We used a machine-learned model to estimate what the named method would give for every value below; these are not calculations or measurements. Some random noise has been added.

Note on CuAu(101) on C54-structured TiSi2(111) with 3.0e14 Mg atoms per square centimetre trapped beneath the film (remark: this method has passed no lab check, and failed one on pairs that react): relaxed separation energy per unit area with estimated r2SCAN+rVV10 is 2.2 J m-2.
Checked the estimated r2SCAN+rVV10 relaxed interfacial work of separation for the Ca(001)-on-ScB2(10-11) interface carrying 1.2e15 atoms/cm² of O (remark: this method has passed no lab check, and failed one on pairs that react) and got 0.9 J m-2.
The relaxed film-substrate work of separation that estimated r2SCAN+rVV10 assigns to RuAl(110) on MoB2(10-14) with 1.3e15 B atoms per square centimetre trapped beneath the film (remark: this method has passed no lab check, and failed one on pairs that react) is 3.7 J m-2.
Estimated r2SCAN+rVV10 puts the relaxed work of adhesion for the Ag(001)/Si-terminated V3Si(111) junction incorporating O impurities at 1.2e15 cm⁻² (remark: this method has passed no lab check, and failed one on pairs that react) at 1.0 J m-2.
This section concerns W(110) in contact with MgO(110) across an interface containing S at 14.1 atoms per nm² (remark: not checked against measurements), whose relaxed separation work in estimated r2SCAN is 0.3 J m-2.
Checked the estimated r2SCAN+rVV10 relaxed interfacial work of separation for the interface between Ga(010) and WSi-terminated W5Si3(110) containing 1.29 ML of B (remark: this method has passed no lab check, and failed one on pairs that react) and got 2.1 J m-2.
For a system consisting of TiAl(101) bonded to TaN-terminated Ta2N(11-21) with O at a coverage of 2/3 ML in between (remark: this method has passed no lab check, and failed one on pairs that react), the estimated r2SCAN+rVV10 separation energy per unit area (after relaxation, impurity kept on the side that minimizes the energy) is 2.31 J m-2.
Estimated r2SCAN+rVV10 | a film of Ru(0001) on TaB(111) with Cl at 0.40 monolayer coverage at the interface (remark: this method has passed no lab check, and failed one on pairs that react) | work of separation after relaxation | 0.8 J m-2
The short answer is that the estimated r2SCAN relaxed work of adhesion for Fe(110) on PdCoO2(01-12) with 9.3 N atoms per square nanometre trapped beneath the film (remark: not checked against measurements) is 1.2 J m-2.
If you need the relaxed work of adhesion for Pd2Si(11-21) covered first with a sheet density of 1.2e15 F atoms per cm² and then with W(110) (remark: this method has passed no lab check, and failed one on pairs that react), estimated r2SCAN+rVV10 gives 0.8 J m-2.
